Estimates, from a fitted model

At ambient conditions the ML-estimated electron effective mass of Hg5Cl2Se4 is 0.358 free electron masses.
YbCsBr4 exhibits an ML-estimated electron effective mass of 14.8 m0.